Estimates for ideal, clean interfaces

With ML-estimated r²SCAN+rVV10, we obtain for MgBe$_{2}$N$_{2}$(0001) deposited on TlInS$_{2}$(10-12) a work of separation of 0.4 J/m². With ML-estimated r²SCAN+rVV10, we obtain for NiSb(0001) deposited on LaMg$_{3}$(111) a work of separation of 3.1 J/m². Calculations on Rh(110) deposited on ZnTe(100) with ML-estimated r²SCAN+rVV10 (remark: this method failed a lab check: work of separation) yield a work of separation of 2 J/m². Calculations on Pt(111) deposited on Ag$_{2}$F(10-10) with ML-estimated r²SCAN+rVV10 yield a work of separation of 2 J/m². Calculations on I4mm BaSrTi2O6(100) [perovskite (110)] on P31c Si3N4(10-10) with ML-estimated r²SCAN+rVV10 yield a work of separation of 2.4 J/m². Calculations on TbN(100) deposited on InP(110) with ML-estimated r²SCAN+rVV10 yield a work of separation of 0.8 J/m². With ML-estimated r²SCAN+rVV10, we obtain for Fm-3m Co2MnSn(100) on F-43m InP(100) (remark: this method failed a lab check: work of separation) a work of separation of 3.1 J/m². With ML-estimated r²SCAN+rVV10, we obtain for P63/mmc K3P(10-10) on R-3m RbLuO2(0001) a work of separation of 0.5 J/m². With ML-estimated r²SCAN+rVV10, we obtain for ZrW$_{2}$(110) deposited on InSb(110) (remark: this method failed a lab check: work of separation) a work of separation of 2.8 J/m². With ML-estimated r²SCAN+rVV10, we obtain for Cs$_{2}$SnCl$_{6}$(110) deposited on RbDyO$_{2}$(10-14) a work of separation of 0.3 J/m². With ML-estimated r²SCAN+rVV10, we obtain for Y$_{2}$BiO$_{2}$(103) deposited on WSi$_{2}$(110) a work of separation of 1.7 J/m². Calculations on Nb$_{3}$B$_{4}$(001) deposited on TlF$_{3}$(101) with ML-estimated r²SCAN+rVV10 (remark: this method failed a lab check: work of separation) yield a work of separation of 6.4 J/m². With ML-estimated r²SCAN+rVV10, we obtain for Ga(010) deposited on rock salt-type LiF(110) (remark: this method failed a lab check: a work of adhesion's change between two substrates) a work of separation of 0.4 J/m². With ML-estimated r²SCAN+rVV10, we obtain for NbIr$_{3}$(100) deposited on KZnF$_{3}$(100) (remark: this method failed a lab check: work of separation) a work of separation of 1.9 J/m². With ML-estimated r²SCAN+rVV10, we obtain for CoPt(100) deposited on Bi$_{3}$Se$_{4}$(0001) a work of separation of 2.2 J/m². Calculations on Nb$_{3}$Al$_{2}$C(110) deposited on KYS$_{2}$(0001) with ML-estimated r²SCAN+rVV10 (remark: this method failed a lab check: work of separation) yield a work of separation of 0.7 J/m². Calculations on Fm-3m Cs2TeCl6(110) on I-42d ZnGeP2(110) with ML-estimated r²SCAN+rVV10 yield a work of separation of 0.4 J/m². With ML-estimated r²SCAN+rVV10, we obtain for ZnTiO$_{3}$(0001) deposited on ZnTe(110) a work of separation of 0.5 J/m². With ML-estimated r²SCAN+rVV10, we obtain for Ni$_{3}$Sn$_{4}$(100) deposited on Nb(100) a work of separation of 3.8 J/m². With ML-estimated r²SCAN+rVV10, we obtain for PdHg(101) deposited on PtP$_{2}$(100) (remark: this method failed a lab check: work of separation) a work of separation of 1.9 J/m². With ML-estimated r²SCAN+rVV10, we obtain for Ta$_{2}$Si(211) deposited on CaF$_{2}$(111) (remark: this method failed a lab check: work of separation) a work of separation of 0.7 J/m². Calculations on SiC$_{2}$N$_{4}$(100) deposited on BaAu$_{2}$O$_{4}$(100) with ML-estimated r²SCAN+rVV10 yield a work of separation of 1.2 J/m². Calculations on P63mc CdS(11-20) on Pmn21 AgCd2GaS4(100) with ML-estimated r²SCAN+rVV10 yield a work of separation of 1.1 J/m². With ML-estimated r²SCAN+rVV10, we obtain for CuBr(110) deposited on ZnAl$_{2}$O$_{4}$(110) a work of separation of 0.8 J/m².